Calculated results with some random noise added

Compound & Symmetry & System & Functional & Remark & Result \\
\hline
β-Ga2O3 & - & nearest-neighbor pair of S substituting for O and Mg replacing a Ga atom & approximate HSE06 & - & +1/-1 charge-state transition energy above the VBM 1.83 eV \\
SiC & - & As interstitial [+3], 4H & approximate r2SCAN & - & activation energy for migration (within the (0 0 1) plane) 2.71 eV \\
zircon-type ZrSiO4 & - & F_O-N_O complex & approximate HSE06 & F_O–N_O(+5) may not be converged; the host may rearrange around F_O–N_O(+5); the host may rearrange around N_O(+4) & pair binding energy (F_O(+1) + N_O(+4) → F_O–N_O(+5)) -0.56 eV \\
rock-salt TiN & - & Ti-site Mo with an adjacent Ti vacancy & approximate r2SCAN & The test that the top is a first-order saddle didn't settle & migration barrier (in all three dimensions) 4.17 eV \\
Al2O3 & C2/m & -1 state of the interstitial Au atom, θ-phase & approximate r2SCAN & In r2SCAN a form with the displaced host atom further from the guest, or the host further rearranged, lies up to 0.5 eV below the lowest compact form & migration energy (along [0 1 0]) 1.04 eV \\
cubic In2O3 & - & C_O substitutional defect with a single Ga atom replacing In as its nearest neighbour & approximate HSE06 & - & E_C − ε(+4/+3) 0.69 eV \\
diamond-cubic Ge & Fd-3m & Ga on Ge's site next to interstitial O & approximate HSE06 & at or just beyond a band edge in HSE06 & transition level below conduction band (+1/-1) 1.06 eV \\
HfO2 & - & interstitial C atoms [+4], polar orthorhombic & approximate HSE06 & - & migration barrier (along [0 0 1]) 0.69 eV \\